Surrogate-model predictions

β-Ga2O3 (C2/m), As at a site normally held by O and Y on the Ga sublattice on neighbouring sites by ML-predicted HSE06 (remark: shallow levels aren't counted) => +5/+3 level relative to the VBM 1.04 eV
zinc-blende GaAs, C_As-H_i complex by ML-predicted HSE06 => energy gain upon C_As(-1) + H_i(+1) → C_As–H_i(0) 1.36 eV
Ge (Fd-3m), Na on Ge moving with a neighbouring V_Ge, q = +1, diamond-cubic by surrogate r2SCAN => energy barrier for diffusion (excluding formation) 1.72 eV
monoclinic HfO2 (P21/c), O at an interstitial site with Re on the Hf sublattice as its nearest neighbour by estimated HSE06 => association energy for Re_Hf(-2) + O_i(-2) → Re_Hf–O_i(-4) -0.58 eV
wurtzite AlN, Hf substituting for Al adjacent to the Cl interstitial by surrogate HSE06 (remark: shallow levels aren't counted) => (+1/0) level measured from the valence band maximum 2.59 eV
zinc-blende GaP (F-43m), complex of a F_P substitution and a F atom occupying a P site by ML-estimated HSE06 (remark: shallow levels aren't counted) => ε(+4/+2) referenced to the valence band edge 0.09 eV
hexagonal GaN, Zr on the Ga sublattice in the first coordination shell of I at a site normally held by N by ML-HSE06 => binding energy (positive if they attract) (I_N(0) + Zr_Ga(+1) → I_N–Zr_Ga(+1)) 0.3 eV
Si-I, interstitial Cl with Bi on the Si sublattice as its nearest neighbour by estimated HSE06 (remark: shallow levels aren't counted) => E(+2/0) − E_VBM 0.61 eV
wurtzite ZnO, Li_Zn-Cl_i pair by ML-predicted HSE06 => binding energy (positive if they attract) (between neutral defects) 3.54 eV
orthorhombic Si2N2O, Ga_O substitutional defect and the Ti_Si substitutional defect side by side by estimated HSE06 => fixed-charge binding energy (q = +2) 1.38 eV
HfZrO4 (Pc), arsenic substituting for oxygen paired with silicon at a hafnium site, an ordered alloy by estimated HSE06 (remark: shallow levels aren't counted) => +5/+3 ionization level above the VBM 1.92 eV
monoclinic ZrO2, N_i-N_i complex by surrogate HSE06 (remark: shallow levels aren't counted) => 0/-2 charge-state transition energy above the VBM 3.31 eV
3C-SiC (F-43m), S at a Si site next to substitutional Se on the C sublattice by estimated HSE06 (remark: shallow levels aren't counted) => +2/+1 ionization level above the VBM 2 eV
cubic BN, complex of copper on the boron site and an extra, interstitial beryllium atom by ML-HSE06 => energy lowering upon pairing, Cu_B(-2) + Be_i(0) → Cu_B–Be_i(-2) 1.27 eV
bixbyite In2O3, C on O's site next to a vacancy of In by ML-predicted HSE06 => binding energy (positive if they attract) (C_O(+4) + v_In(-1) → C_O–v_In(+3)) 6.34 eV
α-Al2O3, one As atom in place of a host Al atom directly beside the Li_i defect by surrogate HSE06 => energy lowering upon pairing, As_Al(0) + Li_i(+1) → As_Al–Li_i(+1) 0.28 eV
zinc-blende CdTe (F-43m), Sc on Cd's site next to interstitial H by ML-predicted HSE06 => binding energy (positive if they attract) (Fermi level at the valence band's top) -0.2 eV
2H-WSe2, As on the Se sublattice paired with interstitial N at nearest-neighbour distance by surrogate HSE06 => equilibrium binding energy at the conduction band's bottom -0.22 eV
zinc-blende InP, Lu on In's site next to S on P's site by ML-estimated HSE06 => binding energy of the pair in charge state +1 0.12 eV
α-quartz SiO2 (P3221), vacant Si site adjacent to an interstitial K atom by ML-estimated HSE06 (remark: shallow levels aren't counted) => +1/0 thermodynamic level (from VBM) 2.05 eV
C (Fd-3m), Cd on C's site next to interstitial H by ML-HSE06 => binding energy associated with Cd_C(0) + H_i(0) → Cd_C–H_i(0) 3.32 eV
periclase (MgO), V_Mg-Be_i pair by ML-estimated HSE06 => fixed-charge binding energy for v_Mg(-2) + Be_i(+2) → v_Mg–Be_i(0) 3.72 eV
rutile GeO2, single Sb atom replacing Ge in the first coordination shell of P occupying one O site by ML-HSE06 => complex binding energy for total charge +4 -0.79 eV
hexagonal La2O3 (P-3m1), nearest-neighbour pair of Mg at a site normally held by La and the H_i defect by estimated HSE06 => binding energy (positive if they attract) (Mg_La(-1) + H_i(-1) → Mg_La–H_i(-2)) 0.04 eV